Surrogate-model predictions.

Calculations on Sc3V3Ir3O13 [#142] with ML-r2SCAN yield a magnetization M of 0.015 μB/atom. Calculations on Cu3PbCl8 [#12] with ML-r²SCAN+rVV10 yield a magnetization M of 0.001 μB/atom. Calculations on BaAg7Mo2IO14 [#35] with ML-r2SCAN yield a magnetization M of 0.000 μB/atom. Calculations on Sc2NiSnSe6 [#8] with ML-r2SCAN yield a magnetization M of 0.000 μB/atom.